# Surrogate-model predictions for possibly hypothetical materials (not calculations)

orthorhombic La2Y3Al4InAg9 [Amm2, orthorhombic]; ML-r2SCAN; smallest principal Drude plasma energy ħω_p 2.57 eV
Cu8Zn2Si [Immm]; ML-r2SCAN; smallest principal Drude plasma energy ħω_p 6.25 eV
monoclinic CuAg3 [Pm, monoclinic]; ML-r2SCAN; smallest principal Drude plasma energy ħω_p 8.27 eV
tetragonal NdCu2Ge2 [I4/mmm, tetragonal]; ML-r2SCAN; smallest principal Drude plasma energy ħω_p 4.74 eV